{"compound": "CdGeAs₂(101) (I-42d) grown on Si(100) (Fd-3m)", "method": "ML-r2SCAN+rVV10", "remark": "this method failed a lab check", "ideal work of separation [J m⁻²]": 1.53}
{"compound": "Im-3m Li(111) on R-3c Al2O3(01-12)", "method": "ML-r2SCAN+rVV10", "remark": "this method failed a lab check", "ideal work of separation [J m⁻²]": 1.35}
{"compound": "AuZn(100) (Pm-3m) grown on YAl₃(111) (Pm-3m)", "method": "ML-r2SCAN+rVV10", "remark": "this method failed a lab check", "ideal work of separation [J m⁻²]": 2.66}
{"compound": "SnSb₂Te₄(0001) (R-3m) grown on CuAlS₂(110) (I-42d), fit 2", "method": "ML-r2SCAN+rVV10", "remark": "this method failed a lab check", "ideal work of separation [J m⁻²]": 0.26}
{"compound": "Pnma Ni2Si(001) on Fm-3m NaBr(100)", "method": "ML-r2SCAN+rVV10", "remark": "this method failed a lab check", "ideal work of separation [J m⁻²]": 0.53}
{"compound": "P63/mmc Cr2AlC(0001) on Fm-3m CaO(100)", "method": "ML-r2SCAN+rVV10", "remark": "this method failed a lab check", "ideal work of separation [J m⁻²]": 1.09}
{"compound": "Ga₂O₃(100) (C2/m) grown on HfSiO₄(110) (I4₁/amd)", "method": "ML-r2SCAN+rVV10", "remark": "this method failed a lab check", "ideal work of separation [J m⁻²]": 0.81}
{"compound": "ZrN(100) (Fm-3m) grown on LaRh(010) (Cmcm)", "method": "ML-r2SCAN+rVV10", "remark": "this method failed a lab check", "ideal work of separation [J m⁻²]": 1.50}